Estimates for ideal, clean interfaces

* Pna21 MgGeN2(010) on Pbcn MgNb2O6(100): ML-estimated r2SCAN+rVV10 ideal work of separation (W_sep) 1.51 J/m²
* P63/mmc Ti(10-10)/Im-3m Cr(100) interface: ML-estimated r2SCAN+rVV10 ideal work of separation (W_sep) 3.61 J/m²
* I4/mmm NbPd3(112) on P-3m1 Ba5Ta4O15(0001): ML-estimated r2SCAN+rVV10 (remark: this method failed a lab check: work of separation) ideal work of separation (W_sep) 1.2 J/m²
* Pnma Ni3B(001) on I41/amd TbVO4(110): ML-estimated r2SCAN+rVV10 (remark: this method failed a lab check: work of separation) ideal work of separation (W_sep) 1.6 J/m²
* P6322 Ni3N(0001) on P63/mmc PtSn(10-11): ML-estimated r2SCAN+rVV10 ideal work of separation (W_sep) 3.22 J/m²
* P63/mmc Ti3SiC2(10-12)/Fm-3m PbS(100) interface: ML-estimated r2SCAN+rVV10 (remark: this method failed a lab check: work of separation) ideal work of separation (W_sep) 1.01 J/m²
* P-6m2 MoP(10-10)/Pm-3m PdCu3(100) interface: ML-estimated r2SCAN+rVV10 ideal work of separation (W_sep) 3.27 J/m²
* I4/mmm BaO2(001)/Pnma CaTiO3(010) interface: ML-estimated r2SCAN+rVV10 ideal work of separation (W_sep) 1.5 J/m²
* P63/mmc Co(0001)/Pm-3m RbCaF3(100) interface: ML-estimated r2SCAN+rVV10 (remark: this method failed a lab check: work of separation) ideal work of separation (W_sep) 0.51 J/m²
* Pm-3m ZrRh3(111) on Im-3m Nb(110): ML-estimated r2SCAN+rVV10 ideal work of separation (W_sep) 4.85 J/m²
* P4/mmm TiAl(110) on Fm-3m LiCl(100): ML-estimated r2SCAN+rVV10 (remark: this method failed a lab check: work of separation) ideal work of separation (W_sep) 0.43 J/m²
* I4/mmm Pt2Si(112)/P6/mmm NdGa2(10-11) interface: ML-estimated r2SCAN+rVV10 ideal work of separation (W_sep) 2.86 J/m²
* Fm-3m YP(100) on Im-3m V(110): ML-estimated r2SCAN+rVV10 ideal work of separation (W_sep) 2.64 J/m²
* Pmn21 TaIrTe4(001)/Cmcm YSi(010) interface: ML-estimated r2SCAN+rVV10 ideal work of separation (W_sep) 1.22 J/m²
* P6/mmm NbB2(0001)/R-3c Al2O3(0001) interface: ML-estimated r2SCAN+rVV10 (remark: this method failed a lab check: work of separation) ideal work of separation (W_sep) 1.71 J/m²
* Pm-3m LaPb3(110)/Fm-3m CaF2(111) interface: ML-estimated r2SCAN+rVV10 (remark: this method failed a lab check: work of separation) ideal work of separation (W_sep) 0.52 J/m²
* R-3m Sr2NI(10-14) on R-3m RbTmO2(10-14): ML-estimated r2SCAN+rVV10 ideal work of separation (W_sep) 0.73 J/m²
* La(001) bonded to Ti2N(110): ML-estimated r2SCAN+rVV10 (remark: this method has passed no lab check, and failed one on pairs that react) separation work 2.47 J/m²
* C2/c SnNb2O6(100)/P3121 AlPO4(10-10) interface: ML-estimated r2SCAN+rVV10 ideal work of separation (W_sep) 0.3 J/m²
* P63/mcm Ta5N6(10-10)/P63/m Ti3Se4(10-10) interface: ML-estimated r2SCAN+rVV10 ideal work of separation (W_sep) 2.54 J/m²
* P63/mmc Mg(0001)/P-3m1 La2O2S(0001) interface: ML-estimated r2SCAN+rVV10 (remark: this method failed a lab check: work of separation) ideal work of separation (W_sep) 0.69 J/m²
* P4/mmm TiAlN2(001) [rock salt (100)]/P6/mmm YSi2(10-10) interface: ML-estimated r2SCAN+rVV10 ideal work of separation (W_sep) 2.73 J/m²
* P4/mmm TaRu(110)/Fm-3m HfC(100) interface: ML-estimated r2SCAN+rVV10 ideal work of separation (W_sep) 3.75 J/m²
* P21212 Pd7Se4(010)/P4/mbm Hf3Si2(100) interface: ML-estimated r2SCAN+rVV10 ideal work of separation (W_sep) 4.04 J/m²